Task: estimate the ML-r2SCAN meta-GGA result for Zr3Al3Cu6Pd4 (P4/n).
Answer: predicted band gap 0.00 eV

Q: What does ML-r2SCAN meta-GGA give for CaGa₃Al (I4mm)?
A: The predicted band gap is 0.00 eV.